Crystal; Space group; Functional; Estimated band gap [eV]
KNa₂ZnH₅ (potassium sodium zinc hydride); Immm, #71; ML-HSE06; 3.95